ML estimates for real and hypothetical materials (not first-principles results)

triclinic PdAl3F12 (space group P-1); ML-r²SCAN shifted to the HSE06 gap; long-wavelength index of refraction 1.52
monoclinic Zr7H6N2O8 (space group Cm); ML-r²SCAN+rVV10 shifted to the HSE06 gap; predicted optical absorption onset relative to E_g 0.36 eV
Fm-3m RbBr(110) on an I-42d CuGaS2(101) substrate, fit 2; ML-r²SCAN+rVV10; interface dipole -1.7 eV
tetragonal SrPd2SnBi (space group P4/nmm); ML-r2SCAN meta-GGA; interband ε_2 at 0.5 eV 58
tetragonal NaBa3SbO6 (space group I41md), for T = 300 K; ML-r2SCAN meta-GGA; phonon thermal conductivity κ_ph in grains of size 100 nm 2.0 W/m-K
cubic CaCr2In4Ir2Pt (space group F-43m); ML-r2SCAN meta-GGA; interband ε_2 at 1 eV 29
tetragonal Ta5Mn4Ir (space group P4/mmm); ML-r2SCAN meta-GGA; hyperbolic bandwidth 0.00 eV
tetragonal Zr2Pt9Sn (space group P4/mmm); ML-r2SCAN meta-GGA; interband ε_2 at 2 eV 35